Read every value below as a machine-learned estimate of what the stated method would give, not as a calculation or measurement. Some random noise has been added.

For a system consisting of the Pd interstitial at the interface between Pb and Si(110) (remark: an idealized interface), the estimated r2SCAN minimum segregation energy (interface minus semiconductor interior, at the most favourable site) is -1.8 eV.
As for Sn occupying one Si site at the boundary between Si(001) and a film of amorphous SiO1.22N0.52 (remark: an idealized interface; a learned potential made the glass), the interface segregation energy (referenced to the dopant inside the semiconductor, negative if the best interface site attracts it) with estimated r2SCAN comes out at about -0.69 eV.
The estimated r2SCAN data give the bulk-to-interface segregation energy for the Zn_Si substitutional defect at the boundary between Si(001) and a film of TaRh3 (relaxed from COD 1537859) (remark: an idealized interface) as -2.0 eV.
System: the P_Si substitutional defect located at the Si(110)/ScRh3 boundary (remark: an idealized interface); functional: estimated r2SCAN; interfacial segregation energy (energy at the preferred interface site, taking the semiconductor interior as zero): about -1.3 eV.
The predicted bulk-to-interface segregation energy for Sn substituting for Si at the Si(111) face beneath a layer of Y (remark: an idealized interface), using estimated r2SCAN, is -1.5 eV.
Modelling the Mg (hcp)/SiGe(001) heterointerface hosting the F_i defect (remark: an idealized interface) with estimated r2SCAN, one finds that the segregation energy (energy change on moving the dopant from inside the semiconductor to its most stable interface site) is -2.9 eV.
The estimated r2SCAN number for the interfacial segregation energy (energy at the preferred interface site, taking the semiconductor interior as zero) of interstitial vanadium at the junction of Sr (fcc) and SiGe(001) (remark: an idealized interface) is -1.7 eV.
The estimated r2SCAN prediction for the segregation energy (negative when the best interface site is more stable than a site inside the semiconductor) of Pd at an interstitial site placed at the Ta2Co-on-Si(111) interface (remark: an idealized interface) is -1.9 eV.
We consider the Be-on-Si substitution at an interface site in the YS/Si(111) stack (remark: an idealized interface), for which the estimated r2SCAN best-site segregation energy is about -0.7 eV.
Question: For the YPb2 (relaxed from COD 1523371)/Si(001) interface with the Mn interstitial (remark: an idealized interface), what is the segregation energy in estimated r2SCAN? Answer: about -1.96 eV.
For an interface between Nb3Rh and Si(110) containing substitutional Al on the Si site (remark: an idealized interface), the interfacial segregation energy (energy at the preferred interface site, taking the semiconductor interior as zero) expected from estimated r2SCAN is -1.3 eV.
Estimated segregation energy (negative when the best interface site is more stable than a site inside the semiconductor) for an extra N atom between lattice sites sitting between the YCu5 film and the Si(001) surface (remark: an idealized interface) (estimated r2SCAN): -2.6 eV.
The entry for one Cl atom in an interstitial position at the Si(111) face beneath a layer of Mo3P (remark: an idealized interface) records the estimated r2SCAN dopant segregation energy as about -1.9 eV.
For an interface between amorphous SrO and SiGe(001) containing a single Nb interstitial (remark: an idealized interface; a learned potential made the glass), estimated r2SCAN gives the interface segregation energy as about -2.0 eV.
We consider the B interstitial at an interface site in the Pt/Si(111) stack (remark: an idealized interface), for which the estimated r2SCAN dopant segregation energy (best interface site relative to the semiconductor interior, negative if the interface is preferred) is -4.22 eV.
